ML estimates for possibly hypothetical materials (not simulated directly):

an ML model of the study of a defect (r²SCAN, against HSE06's band edges, with one trapped carrier's self-interaction removed) predicts that Sb replacing Te in Zn2Al2Te5 (P21) (remark: further charges may be stable) has a mid-gap defect formation energy in the most favourable chemical-potential limit of 0.58 eV.
ML-r²SCAN+rVV10 with HSE06 band edges gives F-43m BeSe(110) on Pnma Sb2S3(100) a valence band offset (BeSe relative to Sb2S3) of 0.17 eV.